ML-r2SCAN+rVV10 predicts that Ba₂Cu₅Ag₃I₄Br₆ (P1) has a bulk modulus of 25.1 GPa.

ML-r2SCAN+rVV10 predicts that amorphous Sb₇₄S₁₂Te₁₄ (remark: a learned potential made the glass) has a Young's modulus of 27.4 GPa.

ML-r2SCAN+rVV10 predicts that a cubic BP (110)/tetragonal AgIn₅Se₈ (001) junction (remark: this method failed a lab check) has a work of separation of 0.33 J/m².

ML-r2SCAN predicts that Li₂GdScSe₄ (Pm) has an electronic permittivity by r2SCAN of 6.61.

ML-r2SCAN predicts that SnTiP2O8 (P-3m1) has a mean electron effective mass of 2.9 m_e.

ML-r2SCAN predicts that PdZn on AlGaN2(0001) has an interface energy of 1.65 J/m².

ML-HSE06 + spin-orbit coupling gives Al0.5Ga0.5As0.5625Sb0.4375/In0.0625Ga0.9375P0.3125Sb0.6875 on GaAs(001) (remark: this method failed a lab check) a hole barrier from the first layer into the second of -0.43 eV.

ML-HSE06 gives a (101̄) slab of LaCoO₃ (C2/c) (from the bulk band edges) an ionization energy of 6.56 eV.

ML-r2SCAN gives Ba₃Cu₂Si₄ (C2/m) a bulk modulus of 55 GPa.

an ML model of a dielectric-dependent hybrid + spin-orbit coupling predicts that the junction between AgTaO₃ and KNbO₃, coherently strained to (001)-oriented BaHf₀.₅Sn₀.₅O₃ (remark: this method failed a lab check) has an electron barrier from the first layer into the second of -0.73 eV.

ML-r2SCAN gives CoMg₂Cu₆Cd₉ (C2/m) an estimated band gap of 0.00 eV.

ML-r2SCAN predicts that the (11-24) surface of Ca2Zn (P-3) has a surface energy of 0.60 J/m2.

ML-HSE06 + spin-orbit coupling predicts that the junction between InAlAs (43.75% In) and HgCdSe (31.25% Hg), coherently strained to (001)-oriented InAs₀.₇₅Sb₀.₂₅ (remark: this method failed a lab check) has a hole barrier from the first layer into the second of 0.45 eV.

ML-HSE06 predicts that the (010) surface of Zn5SiWO10 (P-1) (from the bulk band edges) has an ionization energy of 7.73 eV.

ML-r2SCAN gives Zr₄Ti₃ (P6̄) a formation energy of 0.06 eV/atom.

ML-r2SCAN+rVV10 with HSE06 band edges predicts that the β-silicon nitride-structured Si₃N₄ (101̄0)/Cu (111) interface has an electron barrier of 3.70 eV.

ML-r2SCAN+rVV10 predicts that monolayer SnS on CuZn(110) has a unrelaxed work of separation of 0.82 J/m².

ML-r2SCAN with HSE06 band edges gives a Zn antisite on the Mg site in Ca₂MgZn₂P₃ (P6₃/mmc) (remark: further charges may be stable) a transition level above valence band (+1/0) of 0.01 eV.

ML-PBEsol gives Zr₂TaNi₂Te₈ (I4̄m2) an estimated band gap of 0.00 eV.

ML-r2SCAN gives an amorphous SiO₂/HfO₂ gate stack with 75% Sn–25% Ta oxide dipole layer (remark: a learned potential made the glass; this method failed a lab check; the HfO2 is largely crystalline) a threshold shift of -0.092 V.

ML-r2SCAN+rVV10 predicts that Sr₂SnS₃ (Immm) (absolute temperature 300 K) has an isotopically pure lattice thermal conductivity of 2.78 W/(m K).

ML-r2SCAN gives amorphous Ga₀.₅₂Ta₀.₄₈O₁.₃₄₄N₀.₄₂₄ (remark: a learned potential made the glass) a formation energy of -2.17 eV/atom.

ML-r2SCAN+rVV10 predicts that amorphous Ge35S19Nb46 (remark: a learned potential made the glass) has a Young's modulus of 117 GPa.

ML-r2SCAN predicts that Ba₇Y₃Sc₁₂In₅₅ (P4/mmm) has a formation energy of -0.48 eV/atom.